Estimated by a model fitted to DFT

Calculations on Ti on Hf's site next to Zn on Hf's site in hafnon, HfSiO4 with ML-predicted HSE06 yield a defect-pair binding energy for Ti_Hf(0) + Zn_Hf(-1) → Ti_Hf–Zn_Hf(-1) of 0.22 eV. With estimated HSE06, we obtain for the nearest-neighbour pair of the Lu-on-Hf substitution and the Be_i defect in monoclinic HfO2 a binding energy (attraction positive) for Lu_Hf(-1) + Be_i(0) → Lu_Hf–Be_i(-1) of 0.15 eV. With ML-predicted HSE06, we obtain for the first-neighbour pair formed by a single Ca atom replacing Zr and an interstitial N atom in monoclinic ZrO2 (P21/c) a Fermi-level-dependent binding energy at the host's own trapped hole's level of 1.05 eV. Calculations on the nearest-neighbour configuration of Zr on the In sublattice and the Si_O substitutional defect in bixbyite In2O3 with ML-HSE06 yield an association energy for Si_O(0) + Zr_In(+1) → Si_O–Zr_In(+1) of 0.13 eV. With ML-HSE06, we obtain for a complex of vanadium at a substitutional site and sulfur at a substitutional site in cubic diamond (C) an E_bind (> 0 is attractive) for S_C^× + vanadium_C^× → (S_C-vanadium_C)^× of 2.24 eV. Calculations on a complex of a single Hf atom replacing Al and substitutional S on the O site at nearest-neighbour separation in α-Al2O3 with ML-predicted HSE06 yield an association energy for Hf_Al(+1) + S_O(0) → Hf_Al–S_O(+1) of 0.09 eV. With ML-HSE06, we obtain for Te replacing a Ge atom paired with a Fe_i interstitial in α-Ge an energy gain upon Te_Ge(+2) + Fe_i(0) + e⁻ → Te_Ge–Fe_i(+1) of 0.17 eV. With estimated HSE06, we obtain for S on O's site next to Zr on Sn's site in rutile SnO2 (P42/mnm) a binding energy when E_F lies at the conduction band's bottom of -0.09 eV. Calculations on a Be atom at an interstitial site beside Si substituting for Sn in α-SnO with ML-HSE06 yield a binding energy for all-neutral constituents of 0.47 eV. With ML-predicted HSE06, we obtain for the As_Zn-Ga_S complex in zinc-blende ZnS a binding energy (positive if they attract) (As_Zn(+1) + Ga_S(+1) → As_Zn–Ga_S(+2)) of 0.59 eV. Calculations on Li on Zr's site next to Ni on Si's site in zircon (ZrSiO4) with estimated HSE06 yield a pair binding energy at total charge -4 of -0.52 eV. With ML-predicted HSE06, we obtain for Cl on the O sublattice immediately neighbouring the Ba-on-La substitution in rhombohedral LaAlO3 an association energy for Ba_La(+1) + Cl_O(+2) → Ba_La–Cl_O(+3) of 0.15 eV.